Estimates, from a fitted model

# ML-estimated fundamental gap [electron volts]; ML-estimated formation enthalpy per atom [eV per atom]; ML-estimated melting point T_m [kelvin]; ML-estimated modulus of compression [gigapascals]; ML-estimated highest phonon frequency [cm⁻¹]
Nb0.36Ta0.64BO4 4.49 -2.93 1800 277 1083
Gd0.98Eu0.02H3O3 5.71 -2.09 960 71 3456
B2Te4O11 3.91 -1.55 970 38.1 1114
NaMn0.1Sn0.9As 0.65 -0.37 860 31.6 245
SrZnOSe (space group P63mc) 3.05 -2.03 1600 66 570
Ba2YIn0.9Al0.1Te5 1.36 -1.48 1400 32.0 234
Ba2Sb0.97In0.03AsSe5 1.41 -1.15 1100 31.9 266
CsAlS2 4.70 -1.60 1300 21.5 519
Lu0.66Sm0.34VO4 (space group #141) 3.62 -3.15 2000 134 907
Na4Cd0.1Hg0.9As2 1.16 -0.46 930 24.7 268
BaEuCu2Se4 1.31 -1.34 1300 51 216
Cd0.98Hg0.02As 0.59 -0.12 930 57 215
CaAl2As1.86P0.14O7 4.80 -2.64 1400 63 1006
TiMnS3 0.85 -1.28 1400 55 364
Li0.8K0.2F 11.94 -3.16 1000 51 397
Ba0.25Ca0.75MnSbF 1.05 -1.92 1400 47.8 282